Q: What does ML-r2SCAN+U give for Ca3NpTi6O16 (calcium neptunium titanium oxide) [P2/c]?
A: The elastic stiffness constant C66 is 71.4 GPa.

Q: What does ML-r2SCAN meta-GGA give for Cu2GaTlS4 (copper gallium thallium sulfide) [I-4]?
A: The electron polaron effective mass is 0.089 mₑ.

Q: What does ML-r2SCAN meta-GGA give for Zr6TiIn2Mo2Pd3 [Pm] (remark: probably metallic, and in good metals electrons carry most of the heat)?
A: The minimum lattice thermal conductivity is 0.735 W/(m·K).

Task: estimate the ML-r2SCAN meta-GGA result for Ta8Nb5Zn5GaW [P4mm].
Answer: elastic stiffness constant C44 70.9 GPa